Estimates for ideal, clean interfaces

| compound | functional | remark | ideal work of separation [J m⁻²] |
|---|---|---|---|
| hexagonal NbAu2(10-11)/tetragonal MgSb2O6(100) stack | ML-estimated r2SCAN+rVV10 | this method failed a lab check: work of separation | 2.65 |
| CuZn(110) on RhSi(110) (FeSi structure) | ML-estimated r2SCAN+rVV10 | this method has passed no lab check, and failed one on pairs that react | 2.58 |
| cubic LaRu2(100)/hexagonal ScB2(11-20) stack | ML-estimated r2SCAN+rVV10 | - | 4.21 |
| I4/mmm TiAl3(112) on Pnma Sb2Se3(100) | ML-estimated r2SCAN+rVV10 | this method failed a lab check: work of separation | 1.27 |
| Cmcm ZrTe5(010) on Pnma ZrGe(001) | ML-estimated r2SCAN+rVV10 | - | 1.04 |
| orthorhombic NiSi(001)/orthorhombic Cu3Al(001) stack | ML-estimated r2SCAN+rVV10 | - | 2.88 |
| hexagonal GaN(10-10)/orthorhombic ZnSiN2(010) stack | ML-estimated r2SCAN+rVV10 | - | 2.15 |
| Pm-3m ScAl3(110) on Fm-3m Co2MnSi(110) | ML-estimated r2SCAN+rVV10 | - | 3.64 |